Y<sub>2</sub>NiMnO<sub>6</sub> (YNMO) (space group #12) was studied in ML-r²SCAN+U, where its linear pressure coefficient of E<sub>g</sub> equals 13 meV/GPa.